Neither calculated nor measured, every value below is a machine-learned model's estimate of what the named method would find. Some random noise has been added.

The ML-predicted r2SCAN value of the segregation energy (best interface site versus semiconductor bulk, negative values favour pile-up) for the Ni2B/Si(111) heterointerface hosting interstitial F (remark: an idealized interface) is -1.0 eV.
For a complex of Sb substituting for S and Y at a site normally held by W at nearest-neighbour separation in WS2 (P63/mmc), the ML-predicted HSE06 binding energy (separated minus paired, all defects neutral) is 0.0 eV.
For the dopant segregation energy (best interface site relative to the semiconductor interior, negative if the interface is preferred) of Se on the Si sublattice at an interface site in the IrO2/Si(111) stack (remark: an idealized interface), ML-predicted r2SCAN yields -3.0 eV.
ML-predicted HSE06 | the Si2V cluster in germanium with Mn at an interstitial site attached | incremental binding energy (separate cluster and interstitial minus the combined complex, all neutral) | about 4.2 eV
If you need the defect-pair binding energy for the Mn-on-B substitution directly beside the Ta_i defect in BAs (F-43m) (remark: all defects neutral), ML-predicted HSE06 gives 1.42 eV.
